These calculated values have been blurred a little, so none is exact.

Note that the approximate HSE (0/+1) defect level above the top of the valence band for substitutional selenium neighboring substitutional selenium in silicon is 1.0 eV.
The work of separation per unit area that approximate r2SCAN+rVV10 assigns to the orthorhombic KAs(001)/zinc-blende beryllium telluride (110) interface is about 0.5 J m-2.
Note on F on O's site next to a vacancy of N in Si2N2O (Cmc21) (remark: F_O–v_N(0) can rearrange into a lower defect; F_O–v_N can rearrange into a lower defect; v_N can rearrange into a lower defect): Eb ((F_O-V_N)⁰ formed from F_O⁺¹ + V_N⁻¹, positive = bound) with approximate HSE is 1.84 eV.
The predicted valence band offset Ev(GaAs0.1875Sb0.8125) − Ev(InP) for GaAs0.1875Sb0.8125/InP on InP(001), using approximate HSE06 + SOC, is about 1.0 eV.
We consider nitrogen replacing oxygen neighboring yttrium replacing zirconium in monoclinic zirconium dioxide (P21/c), for which the approximate HSE Eb (neutral defects, positive = bound) is about 1.24 eV.
Result for F in an interfacial interstitial site of the Si0.75Ge0.25/Si(110) heterostructure (1.19×10¹⁴ per cm²) (remark: the alloy is an ordered stand-in), approximate HSE level, ΔE_seg (Si0.75Ge0.25 bulk → interface): about -0.02 eV.
The segregation energy relative to the bulk that approximate r2SCAN (VASP, unrelaxed) assigns to a-Ti0.50Si0.50/Si (contact sample 14, dopant: P_Si, plane 3, site 4, NN: 4 Si) is about -0.54 eV.
The substitutional impurity energy in the bulk of the germanium, referenced to the principal interfacial site for Bi substituting for Ge at the interface between GaAs and the Ge(001) substrate (1.55×10¹⁴ per cm²), according to approximate HSE, is 0.03 eV.
The entry for Sn on Si's site next to Sn on Si's site in diamond cubic Si (Fd-3m) records the approximate r²SCAN lowest total energy found for defects 4.52 Å apart minus that of the nearest pair in the 0 charge state as -0.08 eV.
The short answer is that the approximate r2SCAN+rVV10 work of separation per unit area for the tetragonal pentatantalum trisilicide (110)/half-Heusler YNiSb(110) interface (remark: this method failed a lab check: work of separation) is 3.41 J m-2.
Within approximate HSE, the Eb (neutral defects, positive = bound) for an oxygen monovacancy neighboring an interstitial hydrogen atom in rutile titanium dioxide (P42/mnm) (remark: sensitive to the host's soft mode; the atom fills the vacancy) comes to 1.15 eV.
Applied to fluorine replacing oxygen neighboring an interstitial hydrogen atom in magnesium oxide, approximate HSE gives the Eb (neutral defects, positive = bound) as about 4.35 eV.
This section concerns a-Ti0.33Si0.67/Si (contact sample 4, dopant: Sn_Si, plane 5, site 4, NN: 4 Si), whose segregation energy relative to the bulk in approximate HSE06 + SOC is 0.1 eV.
The conduction band offset Ec(Bi2Te3) − Ec(SnS) for Bi2Te3 on SnS (remark: unreliable, as it has next to no gap), according to approximate r2SCAN+rVV10 with HSE06 band edges, is -1.54 eV.
For aluminum replacing gallium neighboring carbon replacing oxygen in monoclinic gallium(III) oxide, approximate r²SCAN gives the Eb ((Al_Ga-C_O)⁰ formed from Al_Ga⁰ + C_O⁰, positive = bound) as -0.4 eV.
